Compound  Symmetry  System  Theory  Result
RhCuB₂O₈  P1̄  -  ML-r2SCAN, quasi-harmonic to first order  direction-averaged linear expansion coefficient α_L(300 K) computed with the r2SCAN functional 7.1 ppm/°C
wurtzite-derived Zn₃MoN₄  -  at 300 K  ML-r2SCAN  phonon thermal conductivity of the isotopically pure crystal 34 W/(m·K)